Estimated by a model fitted to DFT

Formula & Symmetry & Case & Functional & Result \\
\hline
monoclinic HfO2 & - & La replacing a Hf atom paired with an extra, interstitial N atom & ML-HSE06 & pair binding energy (La_Hf(-1) + N_i(-1) → La_Hf–N_i(-2)) 0.16 eV \\
zircon, ZrSiO4 & - & interstitial F atom in the first coordination shell of the Re-on-Si substitution & ML-HSE06 & neutral-state association energy 3.8 eV \\
orthorhombic Si2N2O & - & O at a site normally held by N next to S at a site normally held by O & estimated HSE06 & charge-conserving binding energy for O_N(-3) + S_O(0) → O_N–S_O(-3) 0.8 eV \\
wurtzite ZnO & - & one P atom in place of a host Zn atom adjacent to Al at a site normally held by Zn & ML-estimated HSE06 & neutral binding energy -0.45 eV \\
diamond cubic Si & Fd-3m & vanadium (V, which isn't a vacancy) on Si's site next to interstitial Cu & estimated HSE06 & binding energy of the complex (positive means attraction) for vanadium(Si)× + Cuᵢ• -> (vanadium(Si)–Cuᵢ)• 0.45 eV \\
InGaZnO4 & P2/m & single Li atom replacing In directly beside La occupying one In site, an ordered alloy & ML-predicted HSE06 & pair binding energy at total charge 0 0.59 eV \\
cubic Sc2O3 & - & P on the Sc sublattice directly beside Mg substituting for Sc & ML-HSE06 & reaction energy gain for Mg_Sc(-1) + P_Sc(+2) → Mg_Sc–P_Sc(+1) 0.77 eV \\
wurtzite GaN & - & complex of a single Y atom replacing Ga and a single In atom replacing Ga at nearest-neighbour separation & ML-estimated HSE06 & E_B (neutral) -0.05 eV \\
diamond & - & interstitial C atom adjacent to an extra Fe atom between lattice sites & ML-predicted HSE06 & neutral-state association energy 4.52 eV \\
alpha-Al2O3 & - & Be on Al's site next to interstitial Na & surrogate HSE06 & fixed-charge binding energy (q = 0) 1.01 eV \\
HfZrO4 & Pc & Mg on Hf's site next to Re on Hf's site, an ordered alloy & estimated HSE06 & equilibrium binding energy at the conduction band's bottom -0.94 eV \\
2H-AlN & - & Ge on Al's site next to Re on Al's site & ML-predicted HSE06 & defect-pair binding energy for Ge_Al(+1) + Re_Al(+2) → Ge_Al–Re_Al(+3) -1.03 eV \\
litharge-type SnO & - & P on the Sn sublattice with S occupying one O site as its nearest neighbour & ML-estimated HSE06 & fixed-charge binding energy for P_Sn(+1) + S_O(0) → P_Sn–S_O(+1) 0.34 eV \\
hafnon, HfSiO4 & - & nearest-neighbor pair of F in place of one O atom and substitutional Cl on the O sublattice & ML-estimated HSE06 & binding energy (positive if they attract) (Fermi level at the conduction band's bottom) 0.28 eV \\
β-Ga2O3 & - & Nb_Ga-O_i pair & ML-predicted HSE06 & pair binding energy for a Fermi level at the host's own trapped hole's level -0.85 eV \\
tetragonal SrTiO3 & - & vacancy on the O sublattice with substitutional Re on the Ti site as its nearest neighbour & estimated HSE06 & binding energy with pair and constituents neutral 0.3 eV \\
zinc-blende ZnS & F-43m & Ca at a site normally held by Zn with an extra K atom between lattice sites as its nearest neighbour & estimated HSE06 & stabilization energy of the pair in Ca_Zn(0) + K_i(+1) → Ca_Zn–K_i(+1) 0.2 eV \\
zinc-blende SiGe & - & nearest-neighbor pair of an oxygen atom occupying a silicon site and boron at a germanium site, an ordered alloy & ML-predicted HSE06 & binding energy for all-neutral constituents 1.02 eV \\
bulk 2H-WSe2 & - & Al on W's site next to interstitial Cr & ML-predicted HSE06 & complex binding energy with E_F at mid-gap 2.37 eV \\
zinc-blende BAs & - & C_As-Zn_B pair & estimated HSE06 & charge-conserving binding energy for C_As(-1) + Zn_B(-1) → C_As–Zn_B(-2) -0.09 eV \\
alpha-quartz SiO2 & P3221 & Li interstitial beside a K interstitial & ML-predicted HSE06 & binding energy (attraction positive) for K_i(+1) + Li_i(+1) → K_i–Li_i(+2) -1.02 eV \\
monoclinic ZrO2 & P21/c & Mg on Zr's site next to Mn on Zr's site & surrogate HSE06 & binding energy of the complex formed via Mg_Zr(0) + Mn_Zr(0) → Mg_Zr–Mn_Zr(0) 0.61 eV \\
molybdenite (MoS2) & P63/mmc & Ga_Mo-Ta_Mo complex & estimated HSE06 & binding energy (positive if they attract) (Ga_Mo(-1) + Ta_Mo(-1) → Ga_Mo–Ta_Mo(-2)) -0.44 eV \\
β-Si3N4 & - & As occupying one Si site immediately neighbouring B substituting for Si & estimated HSE06 & pair binding energy for a Fermi level at the conduction band's bottom -1.2 eV \\